BaAl2Ga4Si2S14 [P4/nbm], aluminum–barium anti-site defect pair, charge: 0; ML-r2SCAN; site-exchange energy for two neighboring atoms 4.22 eV
CsRa2Nb3O10 [P4/mmm]; ML-r2SCAN; CBM effective mass 0.44 m_0
Zn2InGaTe4 [I-42m], Zn_i diffusion, ion charge: 1, path: the easiest; ML-r2SCAN+rVV10 on a learned potential's paths; E_mig 0.48 eV
Ga2Al3Sb3Te3 [P1], at 300 K; ML-r2SCAN+rVV10; phonon thermal conductivity of the isotopically pure crystal 8.4 W/(m·K)
Si0.92Sc0.08OxNy glass (N/(N+O) = 0.23); an ML model of a learned potential; density ρ 2.53 g cm⁻³
V3Co/a-HfSiO4 interface; ML-r2SCAN (remark: a learned potential made the glass); unrelaxed work of separation 2.06 J/m2
tetragonal Pd4S(110)/cubic CaS(100) interface; ML-r2SCAN+rVV10 (remark: this method failed a lab check); W_sep 1.60 J/m2
Ba4OCl6 (barium oxychloride) [P63mc]; ML-r2SCAN+rVV10 (remark: without LO-TO splitting); ω_max(Γ) 351 1/cm